K2Y2ZrSe6 in Pmn21 by ML-HSEsol => estimated energy band gap 2.10 eV